ML estimates for materials that may not exist (not simulated directly).

[ML-r2SCAN+U] Gd3AlBi2P6O24 [P1]: bulk modulus = 83 GPa
[ML-r2SCAN] Mo3Si on InGaAs2(001): interface energy = 1.45 J/m²
[ML-r2SCAN+rVV10] NaTaO3 (001)/Pb (001) interface (remark: this method failed a lab check): work of separation = 0.36 J/m²
[ML-HSE06 + SOC] AlP1−xSbx (x = 0.625)/Cd0.6875Mg0.3125S0.75Te0.25, coherently strained to (001)-oriented InP (remark: this method failed a lab check): electron barrier from the first layer into the second = -0.58 eV